{"formula": "FrZn4P3", "sg": "P4/mmm", "xc": "ML-r²SCAN+rVV10", "mean lattice thermal conductivity with one isotope of each element at 300 K by the Boltzmann equation in r2SCAN [W/(m K)]": 2.17}
{"formula": "La2Hf2O7 (110) (Fd-3m)/ZnSe (110) (F-43m)", "xc": "ML-r²SCAN+rVV10", "remark": "this method failed a lab check", "work of separation [J/m²]": 0.64}
{"formula": "Ca-Ni-Ag compound CaNi4Ag", "sg": "F-43m", "case": "(1 1 0) face", "xc": "ML-DFT-r2SCAN", "work function [eV]": 3.62}
{"formula": "P-62m Pd2Si(0001) on P63/mmc MoS2(0001)", "xc": "ML-r²SCAN+rVV10", "remark": "this method failed a lab check", "work of separation [J/m²]": 0.97}
{"formula": "Ba-Pd-Zn-Al compound BaPdZnAl2", "sg": "Imm2", "xc": "ML-DFT-r2SCAN", "predicted band gap [eV]": 0.00}
{"formula": "Au", "case": "dilute-limit Al incorporation", "xc": "ML-DFT-r2SCAN", "heat of solution from its element [eV]": -0.82}
{"formula": "bilayer MoCuP2Se6", "xc": "ML-r²SCAN+rVV10", "remark": "this method failed a lab check", "work of separation [J/m²]": 0.280}
{"formula": "(1 2 1) ordered Rb0.5K0.5GaO2 surface", "sg": "Pbca", "case": "from the bulk band edges", "xc": "ML-DFT-HSE06", "ionization energy [eV]": 6.46}